Machine-learning estimates, not calculations

monoclinic ZrO2, nearest-neighbor pair of a W_Zr substitution and a F_O substitution by ML-predicted HSE06 (remark: shallow levels aren't counted) → ε(+1/0) above the valence band maximum 4.5 eV
ZrSiO4 in I41/amd, calcium on the silicon site paired with substitutional phosphorus on the oxygen sublattice by estimated HSE06 (remark: shallow levels aren't counted) → -1/-2 ionization level above the VBM 4.04 eV
Hf0.5Zr0.5O2 in hafnia's polar orthorhombic form, with Hf and Zr in alternate (001) planes, interstitially diffusing Si, q = 0 by estimated r2SCAN → migration barrier 1.07 eV
germanium, Zn_Ge substitutional defect adjacent to the Al-on-Ge substitution by estimated HSE06 (remark: shallow levels aren't counted) → transition level below conduction band (-2/-3) 0.23 eV
wurtzite AlN, C on N's site next to interstitial C by estimated HSE06 (remark: shallow levels aren't counted) → CBM-referenced depth of ε(-1/-3) 0.82 eV
4H-SiC, Be occupying one Si site paired with the N_Si substitutional defect at nearest-neighbour distance by ML-HSE06 (remark: shallow levels aren't counted) → ε(+1/0) above the valence band maximum 0.02 eV
monoclinic HfO2 in P21/c, extra, interstitial Li atom beside interstitial Fe by ML-HSE06 → binding energy (positive if they attract) (between neutral defects) 0.42 eV
wurtzite GaN, Se on N's site next to interstitial Be by ML-predicted HSE06 (remark: shallow levels aren't counted) → +3/+1 level relative to the VBM 2.83 eV
β-Ga2O3 in C2/m, nearest-neighbour pair of the W_Ga substitutional defect and Mg on the Ga sublattice by ML-estimated HSE06 → reaction energy gain for Mg_Ga(-1) + W_Ga(+1) → Mg_Ga–W_Ga(0) 0.46 eV
c-In2O3, V_O-F_i complex by ML-estimated HSE06 → binding energy (positive if they attract) (between neutral defects) 3.04 eV
zinc-blende SiGe in F-43m, Ni_i defect immediately neighbouring a single B atom replacing Ge, an ordered alloy by ML-HSE06 → binding energy (positive if they attract) (B_Ge(-1) + Ni_i(+1) → B_Ge–Ni_i(0)) 0.49 eV
zinc-blende GaAs, first-neighbour pair formed by one Re atom in place of a host Ga atom and Be at a site normally held by Ga by ML-estimated HSE06 → binding energy in the neutral charge state 0.94 eV
B4 ZnO, nearest-neighbor pair of a Li interstitial and Ga replacing a Zn atom by surrogate HSE06 → binding energy in the neutral charge state -0.56 eV
α-Al2O3, first-neighbour pair formed by C occupying one Al site and the N_i defect by surrogate HSE06 (remark: shallow levels aren't counted) → transition level above valence band (-2/-3) 6.93 eV
silicon, nearest-neighbor pair of interstitial N and substitutional Ag on the Si sublattice by estimated HSE06 (remark: shallow levels aren't counted) → (+1/0) level measured from the valence band maximum 0.21 eV
hexagonal BN, P on B's site next to interstitial Cr by ML-HSE06 → energy lowering upon pairing, P_B(0) + Cr_i(0) → P_B–Cr_i(0) 2.9 eV